Properties predicted by machine learning for possibly hypothetical materials (not first-principles results)

[ML-DFT (r2SCAN)] ZnO(10-10)/Er2Pt interface: energy per unit interface area = -5.0 J/m^2
[ML-DFT (r2SCAN)] SiGe(100)/HfGe interface: energy per unit interface area = 1.3 J/m^2
[ML-DFT (r2SCAN)] Er5Si3 on ZnO(000-1): energy per unit interface area = -5.1 J/m^2
[ML-DFT (r2SCAN)] RhO2 on InGaP2(110): energy per unit interface area = -3.7 J/m^2
[ML-DFT (r2SCAN)] BeTe(001)/PdGa interface: energy per unit interface area = 1.0 J/m^2
[ML-DFT (r2SCAN)] MoNi3 on ZnS(110): energy per unit interface area = 1.4 J/m^2
[ML-DFT (r2SCAN)] InGaP2(001)/CaPb3 interface: energy per unit interface area = -0.1 J/m^2
[ML-DFT (r2SCAN)] ZnO(000-1)/Pd2Si interface: energy per unit interface area = 0.2 J/m^2
[ML-DFT (r2SCAN)] ScRu on InGaP2(110): energy per unit interface area = -0.9 J/m^2
[ML-DFT (r2SCAN)] β-Ga2O3(001)/RhSi interface: energy per unit interface area = 1.3 J/m^2
[ML-DFT (r2SCAN)] Ge(111)/PdSn3 interface: energy per unit interface area = 0.5 J/m^2
[ML-DFT (r2SCAN)] GaN(0001)/AuCu3 interface: energy per unit interface area = 1.5 J/m^2
[ML-DFT (r2SCAN)] c-BN(001)/NbN interface: energy per unit interface area = 1.9 J/m^2
[ML-DFT (r2SCAN)] Si(111)/YRh5 interface, with Sb segregated at the interface: energy per unit interface area = -2.6 J/m^2
[ML-DFT (r2SCAN)] AlGaAs2(110)/VH2 interface: energy per unit interface area = 1.2 J/m^2
[ML-DFT (r2SCAN)] ZnO(000-1)/Ni2P interface: energy per unit interface area = 1.2 J/m^2
[ML-DFT (r2SCAN)] N-terminated diamond(110)/YIr interface: energy per unit interface area = 4.3 J/m^2
[ML-DFT (r2SCAN)] In2AsP(001)/Gd interface: energy per unit interface area = -3.6 J/m^2
[ML-DFT (r2SCAN)] SiGe(110)/Y5Si3 interface: energy per unit interface area = 0.1 J/m^2
[ML-DFT (r2SCAN)] GaN(10-10)/RhSn interface: energy per unit interface area = 1.7 J/m^2
[ML-DFT (r2SCAN)] ZnTe(001)/PtSn2 interface: energy per unit interface area = 0.7 J/m^2
[ML-DFT (r2SCAN)] Si(100)/TaMoN interface, with Ge segregated at the interface: energy per unit interface area = 0.7 J/m^2
[ML-DFT (r2SCAN)] YRh2 on In2AsP(001): energy per unit interface area = -0.1 J/m^2
[ML-DFT (r2SCAN)] O-terminated diamond(110)/ZrIr3 interface: energy per unit interface area = 0.6 J/m^2
[ML-DFT (r2SCAN)] AlN(0001)/NiGa interface: energy per unit interface area = 1.9 J/m^2
[ML-DFT (r2SCAN)] ZnS(001)/V2Ga5 interface: energy per unit interface area = 1.0 J/m^2
[ML-DFT (r2SCAN)] LaRh3 on CdS(10-10): energy per unit interface area = -0.8 J/m^2
[ML-DFT (r2SCAN)] c-BN(001)/Mg2Cu interface: energy per unit interface area = 3.6 J/m^2
[ML-DFT (r2SCAN)] TaPt3 on AlGaSb2(001): energy per unit interface area = 0.3 J/m^2
[ML-DFT (r2SCAN)] AlGaN2(000-1)/Ti2Ga3 interface: energy per unit interface area = 0.5 J/m^2
[ML-DFT (r2SCAN)] CdSe(10-10)/Ru2B3 interface: energy per unit interface area = 1.4 J/m^2
[ML-DFT (r2SCAN)] CdSe(000-1)/PdIn interface: energy per unit interface area = 0.7 J/m^2